Ga2MoN4 in P3m1 was studied in ML-r2SCAN, where its cohesion energy equals 4.72 eV atom⁻¹.